{"formula": "HgCdAsBr homobilayer", "xc": "ML-r2SCAN+rVV10", "remark": "this method failed a lab check", "energy per unit area required to separate the layers [J/m^2]": 0.36}
{"formula": "two-layer 1T-TiSe2", "xc": "ML-r2SCAN+rVV10", "remark": "this method failed a lab check", "energy per unit area required to separate the layers [J/m^2]": 0.33}
{"formula": "Gd2PSe2 homobilayer", "xc": "ML-r2SCAN+rVV10", "remark": "this method failed a lab check", "energy per unit area required to separate the layers [J/m^2]": 0.32}
{"formula": "CrO3 homobilayer", "xc": "ML-r2SCAN+rVV10", "remark": "this method failed a lab check", "energy per unit area required to separate the layers [J/m^2]": 0.28}
{"formula": "bilayer CrTe2", "xc": "ML-r2SCAN+rVV10", "remark": "this method failed a lab check", "energy per unit area required to separate the layers [J/m^2]": 0.51}
{"formula": "TaNiTe2 homobilayer", "xc": "ML-r2SCAN+rVV10", "remark": "this method failed a lab check", "energy per unit area required to separate the layers [J/m^2]": 0.37}
{"formula": "InSb2S4Cl homobilayer", "xc": "ML-r2SCAN+rVV10", "remark": "this method failed a lab check", "energy per unit area required to separate the layers [J/m^2]": 0.41}
{"formula": "VSiSe3 homobilayer", "xc": "ML-r2SCAN+rVV10", "remark": "this method failed a lab check", "energy per unit area required to separate the layers [J/m^2]": 0.28}